A fitted model's guesses.

crystal; space group; method; electronic dielectric constant
rhombohedral sodium silver oxide (Na4Ag2O3); R-3m; ML-HSE06; 3.49
monoclinic copper aluminum ditelluride (CuAlTe2); Pm; ML-HSE06; 7.30